Approximate values from a learned model for materials that may not exist (not calculations)

ML-r²SCAN+U gives Rb2Cu3NiF12 [C2/c] a transverse elastic wave velocity v_t of 2.4 km s⁻¹.
ML-DFT (r2SCAN) predicts that a neutral Ca vacancy in CaPd5Ge2 [Immm] (Ca-rich) has an unrelaxed defect formation energy of 3.5 eV.